Estimates, from a fitted model

# ML-estimated band gap [eV]; ML-estimated static dielectric constant; ML-estimated point of fusion [K]; ML-estimated ΔH_f [eV/atom]
rubidium cesium gold chloride Rb$_{0.96}$Cs$_{0.04}$AuCl$_{4}$, 2.36, 5.2, 562, -1.06
Mg4Sb3, 0.73, 27.4, 1219, -0.47
Ca2FeAlAsO3, 0.80, 18.6, 1808, -2.47
Li$_{2}$SiTeO$_{6}$, 5.12, 10.2, 1303, -2.19
BiNb2NO5, 2.19, 75, 1472, -2.14
PdK2I6, 1.11, 9.0, 625, -0.83
Ta3CsSeSO12, 3.84, 23.6, 1394, -2.38
Ba$_{6}$FeC$_{2}$N$_{7}$, 1.33, 18.0, 1307, -0.83
TlTaCu$_{2}$S$_{0.04}$Se$_{3.96}$, 1.92, 9.5, 1101, -0.57
potassium sodium sulfide K$_{0.6}$Na$_{4.4}$S$_{3}$, 2.87, 8.1, 1179, -1.24
Cu$_{6}$As$_{0.05}$P$_{0.95}$O$_{5}$Cl, 2.53, 8.6, 1162, -1.07
KSrCl3, 7.45, 6.6, 987, -2.63
iridium iron selenide Ir$_{0.6566}$Fe$_{0.0134}$Se$_{2}$, 0.64, 15.4, 1325, -0.39
CaCuC, 1.38, 13.8, 1374, -0.09
Gd0.0392Tb0.9408FeO3, 2.07, 26.3, 2011, -2.86
Eu$_{2}$As$_{0.75}$P$_{0.25}$I, 1.25, 12.5, 1530, -1.67